Machine-learning estimates, not calculations

formula, symmetry, case, theory, result
α-gallium nitride, -, (V_N + Sr_Ga) complex, ML-predicted HSE, pair binding energy (isolated defects minus complex) for neutral defects 4.13 eV
diamond (carbon), -, (Hᵢ + P_C) complex, ML-estimated HSE, pair binding energy (isolated defects minus complex) for P_C⁺¹ + Hᵢ⁰ -> (P_C–Hᵢ)⁺¹ -0.22 eV
2H-molybdenum disulfide, "P6₃/mmc, hexagonal", (Feᵢ + Y_Mo) complex, estimated HSE, pair binding energy (isolated defects minus complex) for Y_Mo⁻¹ + Feᵢ⁺¹ -> (Y_Mo–Feᵢ)⁰ 1.44 eV
zinc-blende aluminum arsenide, "F4̄3m, cubic", (Cuᵢ + Sn_Al) complex, estimated HSE, pair binding energy (isolated defects minus complex) for Sn_Al⁺¹ + Cuᵢ⁺¹ -> (Sn_Al–Cuᵢ)⁺² -0.33 eV